# Surrogate-model predictions for materials that may not exist (not first-principles results)

* AsBaPd2Te (P4/nmm, no. 129): ML-r2SCAN meta-GGA interband part of Im ε(ω) at a photon energy of 3 eV 6.87
* FeGa5ScTa (Pmm2, no. 25): ML-r2SCAN meta-GGA interband part of Im ε(ω) at a photon energy of 3 eV 20.6
* Mo2PSc (Cmcm, no. 63): ML-r2SCAN meta-GGA interband part of Im ε(ω) at a photon energy of 3 eV 19.6
* In2La2PdSb2 (C2/m, no. 12): ML-r2SCAN meta-GGA interband part of Im ε(ω) at a photon energy of 3 eV 14.2
* Ga6HfZn (P4/mmm, no. 123): ML-r2SCAN meta-GGA interband part of Im ε(ω) at a photon energy of 3 eV 17.8
* Ba6Ca3Hf6In3Sn2 (P4/nmm, no. 129): ML-r2SCAN meta-GGA interband part of Im ε(ω) at a photon energy of 3 eV 9.6
* Ca4Cu2GaMg2 (R-3, no. 148): ML-r2SCAN meta-GGA interband part of Im ε(ω) at a photon energy of 3 eV 4.26
* SbTe2Y (Cmcm, no. 63): ML-r2SCAN meta-GGA interband part of Im ε(ω) at a photon energy of 3 eV 12.3
* NbNi3Pt4 (I4/mmm, no. 139): ML-r2SCAN meta-GGA interband part of Im ε(ω) at a photon energy of 3 eV 21.3
* Al4Ga7Mg3Pt6Ru2 (P4/mmm, no. 123): ML-r2SCAN meta-GGA interband part of Im ε(ω) at a photon energy of 3 eV 12.0
* GeMn2Rh4Zn (P4/mmm, no. 123): ML-r2SCAN meta-GGA interband part of Im ε(ω) at a photon energy of 3 eV 16.0
* Ti6OAl (Pmm2): ML-r2SCAN meta-GGA interband part of Im ε(ω) at a photon energy of 3 eV 15.0
* Au2Ga3Al (Cmcm): ML-r2SCAN meta-GGA interband part of Im ε(ω) at a photon energy of 3 eV 16.5
* RuRh4In5 (P4/mmm): ML-r2SCAN meta-GGA interband part of Im ε(ω) at a photon energy of 3 eV 10.1
* RuZr3 (R-3m, no. 166): ML-r2SCAN meta-GGA interband part of Im ε(ω) at a photon energy of 3 eV 17.8
* La6InSi (P4/mmm): ML-r2SCAN meta-GGA interband part of Im ε(ω) at a photon energy of 3 eV 10.4
* HgNa (P4/mmm, no. 123): ML-r2SCAN meta-GGA interband part of Im ε(ω) at a photon energy of 3 eV 3.33
* AgAl2AuSc (I-4m2, no. 119): ML-r2SCAN meta-GGA interband part of Im ε(ω) at a photon energy of 3 eV 11.7
* Al7Au4Y3 (C2/m, no. 12): ML-r2SCAN meta-GGA interband part of Im ε(ω) at a photon energy of 3 eV 13.7
* Au4CdMg2Sc2 (Cm, no. 8): ML-r2SCAN meta-GGA interband part of Im ε(ω) at a photon energy of 3 eV 9.8
* Ti6VRh5 (Immm): ML-r2SCAN meta-GGA interband part of Im ε(ω) at a photon energy of 3 eV 17.1
* Ba12YMg10 (Im-3m): ML-r2SCAN meta-GGA interband part of Im ε(ω) at a photon energy of 3 eV 6.07
* BBaPt3 (C2/m, no. 12): ML-r2SCAN meta-GGA interband part of Im ε(ω) at a photon energy of 3 eV 11.8
* Ca2Ga3Ir2Sc (Cm, no. 8): ML-r2SCAN meta-GGA interband part of Im ε(ω) at a photon energy of 3 eV 10.3